Surrogate-model predictions

1. w-AlN, W atom occupying an Al site beside Ge replacing an Al atom: ML-HSE06 (remark: shallow levels aren't counted) ε(+4/+3) − E_V 0.97 eV
2. ferroelectric orthorhombic HfO2, nearest-neighbour configuration of an extra Fe atom between lattice sites and an extra H atom between lattice sites: ML-HSE06 binding energy (positive if they attract) (Fe_i(+2) + H_i(+1) → Fe_i–H_i(+3)) -0.2 eV
3. MoS2 in P63/mmc, Ni atom at an interstitial site in charge state +1, bulk 2H: estimated r2SCAN migration energy 0.75 eV
4. ZrO2, interstitially diffusing Si [0], tetragonal: surrogate HSE06 activation energy for migration 1.32 eV